Estimated by a model fitted to DFT

compound; functional; remark; work of separation [J/m²]
PdCoO₂ (0001)/VIr₃ (111) interface; ML-r2SCAN+rVV10; -; 5.71
RbHoSe₂ (101̄4)/In₄Sn₃O₁₂ (001) interface; ML-r2SCAN+rVV10; -; 1.25
ZrRu (111)/NiSb₂ (010) interface; ML-r2SCAN+rVV10; -; 3.26
Pm-3m SrHg(110) on P-4m2 Si3Ge(112) [diamond structure (110)]; ML-r2SCAN+rVV10; this method failed a lab check: work of separation; 2.09